* calcium platinum germanide CaPtGe3 (#107): ML-r2SCAN meta-GGA width of hyperbolic range 0.000 eV
* Dy2FeSbN (P21/m): ML-r2SCAN+rVV10 width of hyperbolic range 0.000 eV
* Ti2NiCoGa2Al2 (#115): ML-r2SCAN meta-GGA width of hyperbolic range 0.000 eV
* Ga-Sr-Mn compound Ga2SrMn2 (#127): ML-r2SCAN meta-GGA width of hyperbolic range 0.000 eV
* Ge6RhSe2 (P-62m): ML-r2SCAN meta-GGA width of hyperbolic range 0.000 eV
* Ge2AsTe (#166): ML-r2SCAN meta-GGA width of hyperbolic range 0.000 eV
* hafnium cobalt gallium nitride Hf4CoGaN2 (#187): ML-r2SCAN meta-GGA width of hyperbolic range 0.000 eV
* ZnInSn3 (Ama2): ML-r2SCAN meta-GGA width of hyperbolic range 0.000 eV
* strontium iridium zinc antimonide Sr2Ir3ZnSb4 (#115): ML-r2SCAN meta-GGA width of hyperbolic range 0.000 eV
* Ga4NiGe (I422): ML-r2SCAN meta-GGA width of hyperbolic range 0.000 eV
* La2GeAl3 (#25): ML-r2SCAN meta-GGA width of hyperbolic range 0.000 eV
* Sc5Al3P (P63/mcm): ML-r2SCAN meta-GGA width of hyperbolic range 0.000 eV
* U-Pt compound U2Pt3 (#139): ML-r2SCAN meta-GGA width of hyperbolic range 0.000 eV
* La16Cr2BiSbRu2 (#146): ML-r2SCAN meta-GGA width of hyperbolic range 0.000 eV
* V-Pd-Ir-Mo compound VPdIrMo (#47): ML-r2SCAN meta-GGA width of hyperbolic range 0.000 eV
* Y-Ir-Mo compound Y3Ir2Mo4 (#12): ML-r2SCAN meta-GGA width of hyperbolic range 0.000 eV